These calculated values have been blurred a little, so none is exact.

As for Sc in place of Ga or In at the interface of In0.25Ga0.75As on GaAs(001) (1.56×10¹⁴ per cm²), the shift in band alignment of In0.25Ga0.75As with respect to GaAs with approximate r2SCAN meta-GGA comes out at 0.01 eV.
Going by approximate r2SCAN meta-GGA, the dopant energy in bulk Al0.25Ga0.75N relative to bulk GaN for Cd incorporated on Al or Ga sites at the Al0.25Ga0.75N/GaN(0001) heterojunction interface (2.85×10¹⁴ per cm²) should be -0.01 eV.
What does approximate r2SCAN (Ansatz, on a learned potential's structure, coarse mesh) give for the average segregation energy per defect of a (10-13) grain boundary in ruthenium doped interstitially with carbon at position 1? -0.77 eV.
Note that the approximate HSE06 hybrid DFT metastable (5+/4+) transition level below the conduction band for a Na substitutional on Zn neighboring a S substitutional on O in zincite (zinc oxide) (remark: Na_Zn–S_O(+5) can rearrange into a lower defect; the host may rearrange around Na_Zn–S_O(+5); Na_Zn–S_O(+5) may not be converged) is about 1.24 eV.
